Mg3Sc4Mn2Ag3Sn4 [P1] by ML-r2SCAN => electronic DOS g(EF) 0.412 per eV per atom
Li4SnO4 [Cmcm] by ML-r²SCAN shifted to the HSE06 gap => ideal solar cell efficiency for a 0.5 μm thick absorber with direct absorption only 0.0 %